Estimated by a model fitted to DFT

When the complex formed by hafnium-site magnesium and interstitial beryllium in monoclinic HfO2 (P2_1/c) is calculated with surrogate HSE06 (remark: shallow levels aren't counted), the transition level above valence band (0/-2) is 5.02 eV.

We ran ML-predicted HSE06 on Be on Cu's site next to Si on Cu's site in Cu2O (Pn-3m) (remark: shallow levels aren't counted) and found that its transition level above valence band (+1/0) is 1.15 eV.

We ran estimated HSE06 on the complex formed by oxygen-site carbon and a zinc monovacancy in wurtzite ZnO (P6_3mc) (remark: shallow levels aren't counted) and found that its transition level above valence band (+3/+2) is 1.15 eV.

When the complex formed by oxygen-site silicon and a tin monovacancy in rutile SnO2 (P4_2/mnm) is calculated with ML-HSE06 (remark: shallow levels aren't counted), the transition level above valence band (+5/+4) is 0.69 eV.

When As on Ge's site next to Te on Ge's site in diamond-cubic Ge (Fd-3m) is calculated with ML-estimated HSE06 (remark: shallow levels aren't counted), the transition level above valence band (+2/+1) is 0.21 eV.

We ran ML-HSE06 on the complex formed by silicon-site silver and oxygen-site arsenic in α-quartz SiO2 (P3_221) (remark: shallow levels aren't counted) and found that its transition level above valence band (+2/+1) is 1.84 eV.

We ran estimated HSE06 on the complex formed by aluminum-site calcium and nitrogen on the aluminum site in wurtzite AlN (remark: shallow levels aren't counted) and found that its transition level above valence band (-2/-3) is 4.25 eV.

When Al on Ga's site next to interstitial C in β-Ga2O3 (C2/m) is calculated with surrogate HSE06 (remark: shallow levels aren't counted), the transition level above valence band (+2/+1) is 2.39 eV.

When Cl on O's site next to N on O's site in HfSiO4 (I41/amd) is calculated with ML-HSE06 (remark: shallow levels aren't counted), the transition level above valence band (0/-2) is 6.42 eV.

We ran ML-HSE06 on the complex formed by hafnium-site copper and zirconium-site indium in ordered Hf0.5Zr0.5O2 (Pc) (chemically ordered alloy) (remark: shallow levels aren't counted) and found that its transition level above valence band (-1/-2) is 1.31 eV.

We ran surrogate HSE06 on the complex formed by zinc-site hafnium and zinc-site zirconium in zincblende ZnS (F-43m) (remark: shallow levels aren't counted) and found that its transition level above valence band (+1/0) is 2.57 eV.

We ran ML-HSE06 on the complex formed by aluminum-site calcium and aluminum-site silicon in θ-Al2O3 (remark: shallow levels aren't counted) and found that its transition level above valence band (0/-2) is 6.52 eV.